Compound & Symmetry & Method & Electron polaron binding [meV] \\
\hline
Sr12Ca2NiF30 & I4/m & ML-r2SCAN meta-GGA & 351 \\